Rough figures, taken from calculations and perturbed at random

CaF2 (space group Fm-3m), vanadium migration by the interstitial mechanism, fluorite-type, charge +3, unpaired electrons: 2
functional: approximate r2SCAN meta-GGA
remark: r2SCAN's barrier changed by -0.44 eV from the smaller supercell to the larger, so it may not be converged in the cell's size
3D migration barrier: 2.75 eV

Ni, interstitial H atom, fcc
functional: approximate r2SCAN
migration energy (in all three dimensions): 0.7 eV

YF3, 0 state of diffusing Ar interstitials, orthorhombic
functional: approximate r2SCAN
remark: In r2SCAN another form that isn't compact lies up to 0.2 eV below the one that the barrier counts from
long-range migration barrier (along [0 1 0]): 0.68 eV

ZnO, Na_Zn bound to a nearest-neighbour Zn vacancy in the -3 charge state, wurtzite
functional: approximate r2SCAN
remark: The guest and the vacancy have formal charges of one sign, so they may repel, and be kept together only by the definition
migration barrier (within the (0 0 1) plane): 1.09 eV

AlAs (space group F-43m), +1 state of interstitial Li, zinc-blende
functional: approximate r2SCAN
migration barrier (in all three dimensions): 1.23 eV

Al2O3 (space group R-3c), C substituting O and migrating via a O vacancy [0], corundum
functional: approximate r2SCAN
hopping barrier for long-range diffusion (in all three dimensions): 3.27 eV

Ti, vacancy-mediated Ni_Ti (V_Ti partner), hcp
functional: approximate r2SCAN
migration barrier (within the (0 0 1) plane): 0.51 eV

cuprite Cu2O, Cl interstitial [-1]
functional: approximate r2SCAN
remark: The lowest form's or the saddle's largest moves, in the smaller cell and then in HSE06, add up to over 0.8 Å, so HSE06's value is less sure
migration barrier (in all three dimensions): 0.18 eV

GaP, Y_Ga with a neighbouring V_Ga in the -3 charge state, zinc-blende
functional: approximate r2SCAN
hopping barrier for long-range diffusion (in all three dimensions): 2.1 eV

crystalline InGaZnO4, with Ga and Zn ordered in rows, F atom at an interstitial site in the -1 charge state
functional: approximate r2SCAN
activation energy for migration (along [0 1 0]): 1.28 eV

rhombohedral LaAlO3, interstitially diffusing N in the -1 charge state
functional: approximate HSE06
migration barrier (in all three dimensions): 1.5 eV

BAs (space group F-43m), Te hopping via vacancies, zinc-blende, on As's site, paired with a vacancy of As, charge -2
functional: approximate HSE06
remark: In r2SCAN the search met a form with two or more host atoms on other elements' sites, 8.0 eV under the path's top; The r2SCAN search in 64 sites also met a path whose top is at only about 7.8 eV; The program warned of excitonic_instability at the lowest form or on the highest hop, so an electronic state may not be the lowest
kinetic barrier to long-range diffusion (in all three dimensions): 9.34 eV